Estimated by a model fitted to DFT

With ML-predicted HSE06, we obtain for substitutional scandium on the hafnium sublattice next to interstitial sodium in monoclinic HfO2 [P21/c] a binding energy for Sc_Hf(0) + Na_i(+1) → Sc_Hf–Na_i(+1) of 0.3 eV.
Calculations on Be on Ga's site next to Y on Ga's site in wurtzite GaN with ML-estimated HSE06 (remark: shallow levels aren't counted) yield a 0/-1 thermodynamic level below the CBM of 2.63 eV.
With ML-HSE06, we obtain for a single Ti atom replacing Si adjacent to a single K interstitial in 4H-SiC [P63mc] a neutral complex dissociation energy of 1.09 eV.
With surrogate HSE06, we obtain for interstitial Co next to interstitial N in diamond cubic Si [Fd-3m] a binding energy evaluated at the conduction band's bottom of 1.51 eV.